Estimated by a model fitted to DFT

Compound; Case; Theory; E_b ((As_O-Na_Al)′′ from As_O^{×} + Na_Al′′, > 0 is attractive) [eV]
alpha-alumina; sodium–arsenic defect pair (Na_Al–As_O); ML-predicted HSE06 hybrid DFT; 0.41